Estimated by a model fitted to DFT

Formula & Symmetry & System & Theory & Migration barrier [eV] \\
\hline
SiC & P6₃mc & diffusion of the N_Si-V_Si complex, 4H, singly negative & ML-estimated hybrid DFT (HSE06) & 6.77 \\
Si₂N₂O & Cmc2₁ & Feᵢ migration, orthorhombic, triply positive & ML-predicted hybrid DFT (HSE06) & 0.63 \\